{"compound": "Be4As2Te", "space_group": "P42/nmc", "system": "Si incorporated on the As sublattice, under the most favorable growth conditions for the defect", "method": "ML-r2SCAN with HSE06 band edges", "remark": "further charges may be stable", "energy of defect formation with the Fermi level at the gap centre [eV]": 0.73}
{"compound": "BaAg2SnSe4", "space_group": "I222", "system": "N on Se's site, in the growth that favours it most", "method": "ML-r2SCAN+rVV10 with HSE06 band edges", "remark": "further charges may be stable", "energy of defect formation with the Fermi level at the gap centre [eV]": 2.93}
{"compound": "TeSe", "space_group": "P1", "system": "Sb incorporated on the Se sublattice, under the most favorable growth conditions for the defect", "method": "ML-r2SCAN+rVV10 with HSE06 band edges", "remark": "further charges may be stable", "energy of defect formation with the Fermi level at the gap centre [eV]": 0.70}
{"compound": "polonium dioxide (PoO2)", "space_group": "Fm-3m", "system": "Fe in an interstitial position, under the most favorable growth conditions for the defect", "method": "ML-r2SCAN with HSE06 band edges", "remark": "further charges may be stable", "energy of defect formation with the Fermi level at the gap centre [eV]": 1.40}
{"compound": "Th3O4Te2", "space_group": "I4/mmm", "system": "Li in an interstitial position, under the most favorable growth conditions for the defect", "method": "ML-r2SCAN with HSE06 band edges", "remark": "further charges may be stable", "energy of defect formation with the Fermi level at the gap centre [eV]": 0.71}
{"compound": "NbRuSb", "space_group": "F-43m", "system": "Se incorporated on the Sb sublattice, under the most favorable growth conditions for the defect", "method": "ML-r2SCAN with HSE06 band edges", "remark": "further charges may be stable", "energy of defect formation with the Fermi level at the gap centre [eV]": 0.72}
{"compound": "V2WO8", "space_group": "Cm", "system": "F incorporated on the O sublattice, under the most favorable growth conditions for the defect", "method": "ML-r2SCAN with HSE06 band edges", "remark": "further charges may be stable", "energy of defect formation with the Fermi level at the gap centre [eV]": -0.99}
{"compound": "Mg5CdO6", "space_group": "C2/m", "system": "Mn incorporated on the Mg sublattice, under the most favorable growth conditions for the defect", "method": "ML-r2SCAN with HSE06 band edges", "remark": "further charges may be stable", "energy of defect formation with the Fermi level at the gap centre [eV]": 0.11}